These calculated values have been blurred a little, so none is exact

approximate DFT-HSE06 run on diamond cubic Si (Fd3̄m), manganese–gold defect pair (Mnᵢ–Au_Si) finished: binding energy (positive if they attract) (Au_Si(-1) + Mn_i(+1) → Au_Si–Mn_i(0)) = 1.07 eV